the β-(Al0.75Ga0.25)2O3/β-(In0.125Ga0.875)2O3 heterojunction grown on β-Ga2O3(−201) was studied in an ML model of a dielectric-dependent hybrid with spin–orbit coupling (remark: this method failed a lab check), where its valence band step from the second layer to the first layer equals -0.5 eV. the KTaO3/PbSn0.5Ti0.5O3 heterojunction grown on NdScO3(001) was studied in an ML model of a dielectric-dependent hybrid with spin–orbit coupling (remark: this method failed a lab check), where its valence band step from the second layer to the first layer equals -0.8 eV. BaTiO3/La0.5Bi0.5Al0.5Ga0.5O3 on NdGaO3(001) was studied in an ML model of a dielectric-dependent hybrid with spin–orbit coupling (remark: this method failed a lab check), where its valence band step from the second layer to the first layer equals -0.2 eV. Within an ML model of a dielectric-dependent hybrid with spin–orbit coupling, the K0.5Ag0.5SbO3/Ba0.5Pb0.5Sn0.25Ti0.75O3 heterojunction grown on PbTiO3(001) (remark: this method failed a lab check) is found to have a valence band step from the second layer to the first layer of -0.3 eV. the Na0.5Ag0.5TaO3/BaSn0.25Ge0.75O3 heterojunction grown on Sr0.5Ca0.5SnO3(001) was studied in an ML model of a dielectric-dependent hybrid with spin–orbit coupling (remark: this method failed a lab check), where its valence band step from the second layer to the first layer equals 0.3 eV. the Sr0.5Pb0.5Hf0.5Ge0.5O3/YInO3 heterojunction grown on NdScO3(001) was studied in an ML model of a dielectric-dependent hybrid with spin–orbit coupling (remark: this method failed a lab check), where its valence band step from the second layer to the first layer equals 0.4 eV. Within an ML model of a dielectric-dependent hybrid with spin–orbit coupling, the Ba0.5Ca0.5Zr0.5Hf0.5O3/BaSnO3 heterojunction grown on BaZr0.5Ti0.5O3(001) (remark: this method failed a lab check) is found to have a valence band step from the second layer to the first layer of 0.0 eV. the β-AlGaO3/β-(In0.25Ga0.75)2O3 heterojunction grown on β-In0.5Ga1.5O3(010) was studied in an ML model of a dielectric-dependent hybrid with spin–orbit coupling (remark: this method failed a lab check), where its valence band step from the second layer to the first layer equals 0.0 eV. Within an ML model of a dielectric-dependent hybrid with spin–orbit coupling, the Sr0.5Pb0.5HfO3/LaScO3 heterojunction grown on BiYO3(001) (remark: this method failed a lab check) is found to have a valence band step from the second layer to the first layer of 0.6 eV. Within an ML model of a dielectric-dependent hybrid with spin–orbit coupling, the LaAl0.25Y0.75O3/KTa0.5Sb0.5O3 heterojunction grown on LaSc0.25In0.75O3(001) (remark: this method failed a lab check) is found to have a valence band step from the second layer to the first layer of 0.2 eV. Within an ML model of a dielectric-dependent hybrid with spin–orbit coupling, the LaGa0.75Lu0.25O3/PbTiO3 heterojunction grown on SrTiO3(001) (remark: this method failed a lab check) is found to have a valence band step from the second layer to the first layer of -1.0 eV. Within an ML model of a dielectric-dependent hybrid with spin–orbit coupling, the Ba0.5Sr0.5HfO3/LaScO3 heterojunction grown on BaSn0.5Ti0.5O3(001) (remark: this method failed a lab check) is found to have a valence band step from the second layer to the first layer of -0.5 eV. the β-AlIn0.5Ga0.5O3/β-(In0.125Ga0.875)2O3 heterojunction grown on β-Al0.5In0.25Ga1.25O3(010) was studied in an ML model of a dielectric-dependent hybrid with spin–orbit coupling (remark: this method failed a lab check), where its valence band step from the second layer to the first layer equals 0.0 eV. K0.5Na0.5Ta0.5Nb0.5O3/AgTa0.25Sb0.75O3 on NdGaO3(001) was studied in an ML model of a dielectric-dependent hybrid with spin–orbit coupling (remark: this method failed a lab check), where its valence band step from the second layer to the first layer equals -0.7 eV. the β-Al0.5In0.25Ga1.25O3/β-(Al0.375Ga0.625)2O3 heterojunction grown on β-Al0.5Ga1.5O3(001) was studied in an ML model of a dielectric-dependent hybrid with spin–orbit coupling (remark: this method failed a lab check), where its valence band step from the second layer to the first layer equals 0.1 eV. Within an ML model of a dielectric-dependent hybrid with spin–orbit coupling, the BiLuO3/La0.5Bi0.5In0.5Y0.5O3 heterojunction grown on NaTa0.5Nb0.5O3(001) (remark: this method failed a lab check) is found to have a valence band step from the second layer to the first layer of 0.3 eV.